ML-DFT (r2SCAN) gives NiAl2Ge in #160 an estimated electronic band gap of 0.00 eV.

ML-DFT (r2SCAN) gives MnNi2As2(01-11) in #164 a surface energy σ of 0.71 J/m².

ML-r2SCAN+rVV10 gives a HfW2(110)/PbZrO3(100) stack (remark: this method failed a lab check) an interface separation energy of 2.23 J/m².

ML-r2SCAN+rVV10 with HSE06 band edges gives a film of Ta2Se3(10-1) on SrTiO3(100) (remark: this method failed a lab check) an electron injection barrier of 0.93 eV.

ML-DFT (r2SCAN) gives YPm2MgPd4 in R-3m a formation energy from the elements of -0.80 eV per atom.

ML-r2SCAN+rVV10 with HSE06 band edges predicts that a film of MoC(10-10) on HgF2(100), fit 4 (remark: this method failed a lab check) has an electron injection barrier of 0.15 eV.

ML-r2SCAN+rVV10 gives an Ir(111)/CuGaSe2(110) stack (remark: this method failed a lab check) an interface separation energy of 2.08 J/m².

ML-DFT (r2SCAN) gives ZnAlMoO4 in #115 an estimated electronic band gap of 1.50 eV.

ML-r2SCAN+rVV10 gives R-3m AgScO2(01-12) on R-3 SbI3(10-11) (remark: this method failed a lab check) an interface separation energy of 0.47 J/m².

ML-DFT (r2SCAN) gives Li2CdGeO4 in #82 an electronic part of the relative permittivity (εel) of 3.27.

ML-HSE06+SOC gives the interface of InP with Mg0.4375Cd0.5625S grown on In0.875Al0.125As(001) (remark: this method failed a lab check) a barrier height for electrons going from InP to Cd0.5625Mg0.4375S of 0.33 eV.

ML-r2SCAN+rVV10 gives AgMg2GaS4(102) in #121 a valence band maximum below the vacuum level of 5.96 eV.